{"formula": "(120) H2CaSnO4 surface", "sg": "Pmn21, no. 31", "xc": "ML-r²SCAN", "ionization potential [eV]": 6.04}
{"formula": "(10-1) BaAsSe2 surface", "sg": "C2, no. 5", "xc": "ML-r2SCAN+rVV10", "ionization potential [eV]": 4.76}
{"formula": "InRe4S8I2", "sg": "P21212", "case": "(010) surface", "xc": "ML-r2SCAN+rVV10", "ionization potential [eV]": 5.57}
{"formula": "HgZn17PdTe18", "sg": "Pmn21", "case": "(010) surface", "xc": "ML-r²SCAN", "ionization potential [eV]": 4.95}
{"formula": "Ag2ZnGeSe2S2", "sg": "C2", "case": "(100) surface", "xc": "ML-r2SCAN+rVV10", "ionization potential [eV]": 5.29}
{"formula": "(010) InSBr surface", "sg": "Pca21, no. 29", "xc": "ML-r2SCAN+rVV10", "ionization potential [eV]": 7.40}
{"formula": "AgSi2P3", "sg": "Cmc21", "case": "(110) surface", "xc": "ML-r²SCAN", "ionization potential [eV]": 5.53}
{"formula": "(102) Rb3PuO4 surface", "sg": "P2/c, no. 13", "xc": "ML-r2SCAN+U", "ionization potential [eV]": 2.69}